Machine-learning estimates, not calculations

estimated r²SCAN+rVV10 gives Pm-3m MgAu(111) on Fddd TiSi2(001) a separation work of 2.35 J/m2.

estimated r²SCAN+rVV10 predicts that I4/mmm Gd2BiO2(103) on C2/m Ti8Se3(001) has a separation work of 2.19 J/m2.

estimated r²SCAN+rVV10 predicts that a bcc Ta(100)/hexagonal Mg(0001) stack has a separation work of 2.35 J/m2.

estimated r²SCAN+rVV10 predicts that a fcc Ni(110)/tetragonal Mn3Ga(001) stack has a separation work of 4.14 J/m2.

estimated r²SCAN+rVV10 gives a rhombohedral Bi(0001)/orthorhombic RuB2(100) stack a separation work of 1.14 J/m2.

estimated r²SCAN+rVV10 gives a tetragonal CuMnAs(100)/orthorhombic Bi2O2S(110) stack (remark: this method failed a lab check: work of separation) a separation work of 1.23 J/m2.

estimated r²SCAN+rVV10 gives Fd-3m HfMo2(110) on Fm-3m ThO2(110) (remark: this method failed a lab check: work of separation) a separation work of 2.12 J/m2.

estimated r²SCAN+rVV10 gives P63/mmc Nb2AlC(0001) on R3m MoS2(0001) (remark: this method failed a lab check: work of separation) a separation work of 2.39 J/m2.

estimated r²SCAN+rVV10 gives P-3m1 SiTe2(10-10) on Cmc21 K2Se3(110) (remark: this method failed a lab check: work of separation) a separation work of 0.28 J/m2.

estimated r²SCAN+rVV10 gives a C15 HfMo2(111)/tetragonal BaTe3(101) stack (remark: this method failed a lab check: work of separation) a separation work of 3.03 J/m2.

estimated r²SCAN+rVV10 gives a cubic SrSe(100)/skutterudite CoSb3(110) stack a separation work of 0.72 J/m2.

estimated r²SCAN+rVV10 gives a cubic HoTl(110)/monoclinic Zn3Mo2O9(001) stack (remark: this method failed a lab check: work of separation) a separation work of 2.23 J/m2.

estimated r²SCAN+rVV10 gives Rh(111) on scheelite-type PbWO4(001) (remark: this method failed a lab check: a work of adhesion's change between two substrates) an ideal work of separation (W_sep) of 0.99 J/m2.

estimated r²SCAN+rVV10 predicts that a rhombohedral Pt2Te3(0001)/rhombohedral GeTe(11-20) stack (remark: this method failed a lab check: work of separation) has a separation work of 0.38 J/m2.

estimated r²SCAN+rVV10 gives an orthorhombic W2C(101)/fcc Ag(100) stack a separation work of 2.71 J/m2.

estimated r²SCAN+rVV10 gives Sc(0001) on B-terminated aluminium diboride-type ScB2(0001) (remark: this method has passed no lab check, and failed one on pairs that react) an ideal work of separation (W_sep) of 7.32 J/m2.

estimated r²SCAN+rVV10 gives a cubic ZrN(100)/L21 Co2FeAl(100) stack a separation work of 2.84 J/m2.

estimated r²SCAN+rVV10 predicts that P63/mmc Ti(10-10) on Pmc21 ScAlN2(010) [wurtzite (10-10)] (remark: this method failed a lab check: work of separation) has a separation work of 2.91 J/m2.

estimated r²SCAN+rVV10 predicts that R-3m NaHoS2(10-14) on Ibam SiS2(010) has a separation work of 0.26 J/m2.

estimated r²SCAN+rVV10 gives Pm-3m ZrRu(100) on Cmcm CrB(111) a separation work of 4.48 J/m2.

estimated r²SCAN+rVV10 predicts that a rhombohedral HgIn(01-12)/orthorhombic YSi(001) stack has a separation work of 1.5 J/m2.

estimated r²SCAN+rVV10 gives a trigonal CaIr2P2(10-10)/cubic CaO(100) stack a separation work of 1.15 J/m2.

estimated r²SCAN+rVV10 gives an orthorhombic Co2Si(101)/monoclinic Nb2Se(001) stack a separation work of 2.53 J/m2.

estimated r²SCAN+rVV10 gives a monoclinic TaSb2(001)/fcc Al(111) stack a separation work of 2.58 J/m2.

estimated r²SCAN+rVV10 predicts that a cubic GaN(110)/palmierite-type Sr3V2O8(01-12) stack has a separation work of 1.1 J/m2.

estimated r²SCAN+rVV10 predicts that P63/mmc Ru(10-11) on P6/mmm YB2(10-11) has a separation work of 3.99 J/m2.

estimated r²SCAN+rVV10 predicts that a hexagonal SrAg5(0001)/hexagonal WC(10-10) stack has a separation work of 2.61 J/m2.

estimated r²SCAN+rVV10 predicts that a cubic TiIr3(100)/cubic CoSi2(111) stack has a separation work of 4.7 J/m2.

estimated r²SCAN+rVV10 gives a hexagonal Be(0001)/orthorhombic YCuS2(001) stack (remark: this method failed a lab check: work of separation) a separation work of 0.64 J/m2.

estimated r²SCAN+rVV10 predicts that P63/mmc Ti3Al(10-10) on P6322 Ni3N(11-21) has a separation work of 5.22 J/m2.

estimated r²SCAN+rVV10 gives a hexagonal Hf2S(0001)/rhombohedral RbSmO2(10-11) stack (remark: this method failed a lab check: work of separation) a separation work of 0.95 J/m2.

estimated r²SCAN+rVV10 predicts that an antiperovskite Sr3BiN(100)/scheelite CaWO4(001) stack has a separation work of 1.4 J/m2.